Estimated by a model fitted to DFT

A complex of one H atom in an interstitial position and the Ba-on-Sn substitution at nearest-neighbour separation in rutile SnO2 [P42/mnm] was studied in ML-HSE06 (remark: shallow levels aren't counted), where its ε(+2/+1) referenced to the valence band edge equals 0.07 eV.

P_Y–V_Y pair with charge -1 in Y2O3 (bixbyite) was studied in ML-estimated r2SCAN, where its migration barrier equals 3.06 eV.

W substituting for Zn paired with a Fe_i interstitial in crystalline InGaZnO4, with Ga and Zn ordered in rows was studied in ML-estimated HSE06 (remark: shallow levels aren't counted), where its +6/+4 level relative to the VBM equals 0.99 eV.

The interstitial Pd atom carrying total charge +1 in Si [Fd-3m] (diamond-cubic) was studied in ML-estimated r2SCAN, where its migration energy equals 0.22 eV.